{"formula": "a-Al2O3-MgO-SiO2 (molar ratio 55:32.6:12.4)", "xc": "ML-r²SCAN+rVV10", "remark": "a learned potential made the glass", "elastic modulus [GPa]": 138}